At the ML-r²SCAN level, Cu2NiO5Zn [P-1, no. 2] shows a predicted E_gap of 0.06 eV.